Provenance: each value below was estimated by a machine-learned model emulating the named method, and none was calculated or measured. Some random noise has been added.

Entry for rock salt-structured MgO(001) covered first with O at a coverage of 3/4 ML and then with Nb(110) (remark: this method failed a lab check: a work of adhesion's change between two substrates): estimated r2SCAN+rVV10 relaxed film-substrate work of separation = about 0.77 J/m2.
Note on Cr(110) in contact with rock salt-structured VN(110) across an interface containing Mn impurities at 1.1e15 cm⁻² (remark: not checked against measurements): relaxed adhesion energy (work per area to split the interface, minimized over which surface keeps the impurity) with estimated DFT (r2SCAN) is 4.4 J/m2.
According to estimated DFT (r2SCAN), the relaxed separation work (lower of the values for leaving the impurity on the film or on the substrate) for the Cu(111)/rock salt-structured CaO(001) interface after the addition of a sheet density of 5.0e14 C atoms per cm² (remark: not checked against measurements) equals about 0.8 J/m2.
Result for the Sr(111)/CuAl2-structured W$_2$B(101) boundary decorated with 4.1 atoms/nm² of H (remark: this method has passed no lab check, and failed one on pairs that react), estimated r2SCAN+rVV10 level, relaxed interfacial work of separation: 2.4 J/m2.
If estimated r2SCAN+rVV10 is used for the Rh(001)/TiO$_2$(110) (rutile type) junction incorporating 5.9e14 Si atoms per square centimetre (remark: this method failed a lab check: a work of adhesion's change between two substrates), the resulting relaxed work of separation is 1.9 J/m2.
The relaxed interfacial work of separation for the Be(0001)/rutile-structured MgF$_2$(101) stack with an amount of S equivalent to 0.21 ML between the layers (remark: not checked against measurements), according to estimated DFT (r2SCAN), is 0.2 J/m2.
The interfacial work of separation that estimated r2SCAN+rVV10 assigns to the Cu(111)/orthorhombic perovskite-structured NaTaO$_3$(010) interface with H at a coverage of 2/3 ML (remark: this method failed a lab check: a work of adhesion's change between two substrates) is 0.5 J/m2.
The estimated r2SCAN+rVV10 prediction for the relaxed work of separation of CuAu(101) on HfO$_2$(101) (tetragonal zirconia type) with an amount of N equivalent to 0.14 ML trapped beneath the film (remark: this method failed a lab check: a work of adhesion's change between two substrates) is 1.11 J/m2.
Going by estimated r2SCAN+rVV10, the interfacial work of separation for ZrO2-terminated cubic perovskite-structured BaZrO$_3$(001) coated with Cu(001), with Cl at an areal density of 5.7 nm^-2 at the boundary (remark: this method failed a lab check: a work of adhesion's change between two substrates) should be 0.53 J/m2.
